# A fitted model's guesses for possibly hypothetical materials

formula; symmetry; system; functional; remark; result
orthorhombic Li3FeO3; Pnma, #62; -; ML-r2SCAN; -; εs 9
W(111)/ML MoS2 junction; -; -; ML-r²SCAN+rVV10 with HSE06 band edges; this method failed a lab check; n-type barrier height 0.7 eV
tetragonal YIn4WN7; P42/n, #86; -; ML-r2SCAN; -; hole effective mass mh* 2.2 m_0
orthorhombic V9Cu4Au3O5; Pmmn, #59; (021)-oriented surface; ML-r2SCAN; -; WF 4.1 eV
fcc platinum; -; vanadium dissolved at low concentration; ML-r2SCAN; -; impurity solution energy relative to its pure element -2.6 eV
tetragonal RbNa(SH)2; I4/m, #87; (100)-oriented surface; ML-r2SCAN; -; specific surface energy 0.2 J/m^2
Ba3Al3NbSi2O14; P321; (10-11) surface, from the bulk band edges; ML-HSE06; -; ionization energy 7.4 eV
crystalline Ni3Ir deposited on amorphous HfO2, interfacial oxygen 7 nm⁻²; -; -; ML-r2SCAN; "a learned potential made the glass; this method failed a lab check"; effective work function of the metal on the dielectric 5.8 eV